Neural-network predictions for real and hypothetical materials (not first-principles results).

With ML-r2SCAN+rVV10, we obtain for cubic nickel monoaluminide (110) deposited on rhombohedral cadmium chloride (0001) (remark: this method failed a lab check) an ideal work of separation of 0.24 J m⁻².
Calculations on Pb₂Sn₃In₂S₆O₆ (#21) with ML-r2SCAN (remark: without LO-TO splitting) yield a highest optical phonon frequency at Γ of 632 cm⁻¹.
Calculations on RbClO4 (I41/amd) with ML-r2SCAN+rVV10 yield a predicted electronic band gap of 6.57 eV.
Calculations on the (112) surface plane of Zr₃DyN₂ (#139) with ML-PBEsol yield a γ_surf of 1.78 J m⁻².
With ML-r2SCAN, we obtain for a dilute Y solute in manganese (Mn) (#213) a ΔH_sol (elemental solute reference) of 0.99 eV.
Calculations on Rh substituting for As in keutschite (Cu₂AgAsS₄) with ML-HSE06 (remark: further charges may be stable) yield a (+/0) donor level above the valence band of 0.10 eV.
With ML-r2SCAN, we obtain for the interface between largely disordered BeAl and alumina, interfacial oxygen 7 nm⁻² (remark: a learned potential made the glass) a W_sep (unrelaxed) of 3.06 J m⁻².
With ML-HSE06, we obtain for H₁₆C₂₀Cl₄O₅ (#2) an electronic contribution to the dielectric constant of 2.80.